Q: What does ML-r²SCAN give for the (11-1) surface of Cs3La2YO6 (C2/m)?
A: The specific surface energy is 0.45 J/m2.